Surrogate-model predictions

* rutile SnO2 (space group P42/mnm), 1NN complex of one Li atom in an interstitial position with one Ni atom in an interstitial position: ML-estimated HSE06 (remark: shallow levels aren't counted) +2/+1 level relative to the VBM 2.09 eV